tetragonal Cs2SeCl4 (I4/mmm) by ML-r2SCAN+rVV10 -> electron band mass 1.01 m0
monoclinic Bi3Te4O10Cl5 (C2/m) by ML-HSE06 with spin-orbit coupling where it matters, over all directions -> electron band mass 0.82 m0
C11H16N4O2S (P-1) by ML-r2SCAN+rVV10 -> electron band mass 6.7 m0
trigonal Sr2H3Cl (P-3m1) by ML-DFT (r2SCAN) -> electron band mass 0.60 m0